ML-DFT (r2SCAN) predicts that Fe5 Na1 Sb14 Ti4 [No. 146] has a lowest plasmon energy of 17.3 eV. ML-DFT (r2SCAN) predicts that Ba3 O8 Sc1 Zr4 [No. 166] has a lowest plasmon energy of 6.0 eV.